ML-r²SCAN predicts that the (2-1-11) surface of AgBiS2 in P3 has an ionization potential of 5.10 eV.
ML-r²SCAN gives Ag2Ga3Al3 in C2/m a predicted band gap of 0.00 eV.
ML-r²SCAN with hybrid band edges predicts that a 4H-SiC channel with an a-Sr0.8Tm0.2S1.1 dielectric (remark: a learned potential made the glass; this method failed a lab check; 4f levels left out) has an electron barrier of -0.18 eV.
ML-r²SCAN with HSE06 band edges predicts that Al-site Ga in Al8SbAs7 in F-43m, no. 216 (remark: further charges may be stable) has a transition level above valence band (+1/0) of 0.01 eV.
ML-r²SCAN+rVV10 gives MgHfF6 in P-31c, no. 163 a formation energy of -3.92 eV/atom.
ML-HSE06 predicts that BaCa2VF8 in P2/m has an electronic permittivity of 2.21.
ML-r²SCAN predicts that Ge3As3Pd2 in C2/m has a plasma frequency of 3.27 eV.
ML-r²SCAN predicts that Pt in hcp Co at 900 K has a free energy of segregation to grain boundaries of -0.24 eV.
ML-r²SCAN predicts that Zn0.62In0.26Sn0.12O1.25 glass (remark: a learned potential made the glass) has a static dielectric constant of 14.4.
ML-r²SCAN+rVV10 predicts that a cubic ErAs(100)/cubic RbAu(110) junction (remark: this method failed a lab check) has a work of separation of 0.70 J/m².
ML-r²SCAN and r²SCAN+rVV10 gives CsYCdTe3 in Cmcm, no. 63 a static dielectric constant of 11.7.
ML-r²SCAN+rVV10 gives the PtTe/single-layer ZrSe2 contact a unrelaxed work of separation of 0.30 J/m².